At the ML-r2SCAN level, amorphous (Y2O3)0.55(SiO2)0.31(TiO2)0.14 (remark: a learned potential made the glass) shows a formation energy of -3.47 eV/atom.
According to ML-r2SCAN+rVV10 with HSE06 band edges, single-layer GeSe/Sn(100) (remark: this method failed a lab check) has an electron barrier of 0.90 eV.